| compound | symmetry | functional | me* [m₀] |
|---|---|---|---|
| monoclinic MnHfF6 | #12 | ML-r²SCAN+U+rVV10 | 0.68 |
| trigonal HgAsP | #156 | ML-r²SCAN+rVV10 | 0.195 |
| H4C4IN3 | Cmce | ML-r²SCAN+rVV10 | 3.3 |
| Zr3H8C10N4O9 | C2/c | ML-r²SCAN+rVV10 | 5.0 |